According to ML-r2SCAN, the (100) surface plane of ZnMo2O7 (zinc molybdenum oxide) (P2_1/c, #14) (from the bulk band edges) has an ionization potential (IP) of 8.8 eV.
At the ML-r2SCAN level, the (001) surface plane of Be2 Ca1 Mg1 N4 Sn1 (P1, #1) (from the bulk band edges) shows an ionization potential (IP) of 4.0 eV.
At the ML-HSE06 level, the (10-1) surface plane of LiPa3O8 (lithium protactinium oxide) (P2_1/c, #14) (from the bulk band edges) shows an ionization potential (IP) of 7.4 eV.
According to ML-HSE06, the (121) surface of BiNbO4 (Imm2) (from the bulk band edges) has an ionization potential (IP) of 8.0 eV.
At the ML-HSE06 level, the (100) surface plane of Cd2Ga2Te5 (cadmium gallium telluride) (C2, #5) (from the bulk band edges) shows an ionization potential (IP) of 5.7 eV.
At the ML-HSE06 level, the (121) surface plane of AgCu3Mo2Te8 (silver copper molybdenum telluride) (C2, #5) (from the bulk band edges) shows an ionization potential (IP) of 5.2 eV.
According to ML-HSE06, the (100) surface plane of Cs1 Mo3 O14 P2 (P2_1/m, #11) (from the bulk band edges) has an ionization potential (IP) of 6.6 eV.
According to ML-HSE06, the (02-21) surface plane of Ba3 Ge2 Mg1 O8 (P-3m1, #164) (from the bulk band edges) has an ionization potential (IP) of 5.6 eV.